K5Hg2Te5 in C2/m / ML-r2SCAN+rVV10 / predicted electronic band gap 0.0 eV